Rough figures, taken from calculations and perturbed at random.

Note that the approximate DFT-HSE06 association energy (> 0 is attractive) for neutral pair from neutral constituents for the vacancy–Y complex (V_O–Y_Hf) in HfZrO₄ (HZO) (No. 7, ordered alloy) is 3.69 eV.
In the approximate DFT-r2SCAN description of migration of the Fe_B–V_B pair in zinc-blende boron arsenide (q=-3, unpaired electrons: 1) (remark: If the spin changes on the way, to 3 unpaired electrons, the barrier in r2SCAN could be as low as 2.51 eV; In HSE06 the form with 3 unpaired electrons is 0.38 eV lower, and its own barrier is 2.86 eV; In r2SCAN, in the smaller cell, this record's own spin lies at only 2.30 eV at the highest saddle of the path with 3 unpaired electrons), the peak energy of the highest guest-atom jump is about 1.6 eV.
In the case of Be on In's site next to S on P's site in zinc-blende InP (F-43m), the association energy (> 0 is attractive) for neutral pair from neutral constituents from approximate DFT-HSE06 is 2.16 eV.
The approximate r2SCAN+rVV10 prediction for the unrelaxed work of separation W_sep of monolayer GeS on TiN(110) (remark: the sheet didn't stay whole) is about 3.17 J m-2.
Within approximate r2SCAN+rVV10, the unrelaxed work of separation W_sep for single-layer GaTe in contact with Ag(100) comes to 0.53 J m-2.
If approximate DFT-r2SCAN is used for the interface of Si₀.₅Ge₀.₅ grown on (001) silicon (remark: the alloy is an ordered stand-in), the resulting conduction band offset E_c(Si₀.₅Ge₀.₅) − E_c(Si) is 0.2 eV.
For the vacancy–Be complex (V_B–Be_B) in c-boron nitride (remark: Be_B–v_B can rearrange into a lower defect), we find the approximate DFT-HSE06 (2-/-) CTL below the CBM to be 3.17 eV.
What does approximate DFT-r2SCAN give for the solute-vacancy binding energy (positive = attractive) of migration of the Ga_Au–V_Au pair in fcc gold? 0.11 eV.
We consider the vacancy–Si complex (V_O–Si_Zn) in B4 zinc oxide (remark: Si_Zn–v_O(+4) may not be converged), for which the approximate DFT-r2SCAN minimum energy found with respect to the nearest pair for charge +4 and defect–defect distance 4.57 Å is -0.4 eV.
Based on approximate DFT-HSE06, the segregation energy relative to bulk silicon for the Si₀.₅Ge₀.₅/Si(110) heterostructure with an interfacial Ge or Si atom replaced by Se (impurity sheet density 1.19×10¹⁴ cm⁻²) (remark: the alloy is an ordered stand-in) is estimated at about -0.1 eV.
Q: What is the approximate DFT-r2SCAN association energy (> 0 is attractive) for Al_Si× + P_Si• ⇌ (Al_Si-P_Si)• for the P–Al complex (P_Si–Al_Si) in zircon-type hafnium silicate? A: -0.01 eV.
Our approximate r2SCAN (VASP, relaxed) estimate of the segregation energy E_seg from the bulk for Se substituting for Si in the film (site 15, 7 Ti and 1 Si neighbors) of the amorphous Ti₀.₅₀Si₀.₅₀/Si contact (wide sample 6) is about -2.07 eV.
With the approximate DFT-r2SCAN functional, the ΔE_seg (deepest site) for Ni with Co in solid solution (400 K) works out to -0.13 eV.
Q: What is the approximate DFT-HSE06 metastable (0/+) CTL below the CBM for the Si–Al complex (Si_N–Al_Si) in β-silicon nitride? A: 3.58 eV.
We consider Tl in place of Ge or Si at the interface of Si0.5Ge0.5 on Si(111) (0.65×10¹⁴ per cm²) (remark: the alloy is an ordered stand-in), for which the approximate DFT-r2SCAN bulk-to-interface segregation energy ΔE_seg (Si₀.₅Ge₀.₅ bulk reference) is about 0.02 eV.
When CdO(100)/InI(010) is treated with approximate r2SCAN+rVV10 with HSE06 band edges, the conduction band offset E_c(CdO) − E_c(InI) is about -2.19 eV.
For reference, the approximate DFT-HSE06 association energy (> 0 is attractive) for Be_B′ + O_N• ⇌ (Be_B-O_N)× for Be on B's site next to O on N's site in BN (F-43m) is 1.80 eV.
